Surrogate-model predictions for known or invented materials:

Calculations on the (103) surface of PrGeSi (Imma) with ML-r²SCAN yield a surface energy per unit area of 0.63 J m⁻².

With ML-r²SCAN, we obtain for a (0 2 1) slab of monoclinic Mg3Si7P9 (Cm, No. 8) a surface energy per unit area of 0.87 J m⁻².

With ML-r²SCAN, we obtain for a (1 1 0) slab of tetragonal ThPt2Bi4 intermetallic (P4_2/mnm, No. 136) a surface energy per unit area of 0.54 J m⁻².

With ML-r2SCAN+rVV10, we obtain for a (12-32) slab of rhombohedral K3In5Ga8SnPd3 (R-3m, No. 166) a surface energy per unit area of 0.70 J m⁻².